ML estimates for materials that may not exist (not first-principles results).

Crystal & Symmetry & System & Theory & Remark & Result \\
\hline
ScPd$_3$(100) [Pm$\bar{3}$m] deposited on CuGaO$_2$(01$\bar{1}$2) [R$\bar{3}$m] & - & - & ML-r2SCAN+rVV10 & this method failed a lab check & work of interfacial separation 1.82 J m-2 \\
Sn$_3$CuHf$_4$O$_2$ & C2/m, no. 12 & (10$\bar{1}$)-oriented surface & an ML model of the study of adsorption in HSE06+D4 (starting from r2SCAN's structures) & - & OH adsorption energy (HSE06+D4) -1.75 eV \\
CaYAsTe & R3m & - & ML-HSE06 & - & predicted E$_g$ 0.92 eV \\
Hg0.125Mg0.875Se0.0625Te0.9375/Hg0.3125Mg0.6875Se on Hg0.625Zn0.375Te(001) & - & - & ML-HSE06+SOC & this method failed a lab check & E$_v$(Hg$_{0.125}$Mg$_{0.875}$Se$_{0.0625}$Te$_{0.9375}$) - E$_v$(Hg$_{0.3125}$Mg$_{0.6875}$Se) 0.29 eV \\
amorphous SiSrAlON (20.3 at.% Si, 18.1 at.% Sr, 5.7 at.% Al, 33.6 at.% O and 22.4 at.% N) & - & - & ML-r²SCAN & a learned potential made the glass & energy of formation (E$_{form}$) -2.35 eV/atom \\
Sn$_2$CoSc$_6$ & Fmmm, no. 69 & - & ML-r²SCAN & - & rigidity modulus 43.7 GPa \\
TcTi & P$\bar{3}$m1, no. 164 & (01$\bar{1}$4)-oriented surface & ML-r2SCAN+rVV10 & - & surface energy σ 3.05 J m-2 \\
amorphous tantalum hafnium silicon oxide (Hf/(Ta+Hf+Si) = 0.33, Si/(Ta+Hf+Si) = 0.28) & - & - & ML-r2SCAN+rVV10 & a learned potential made the glass & elastic modulus (E) 90 GPa \\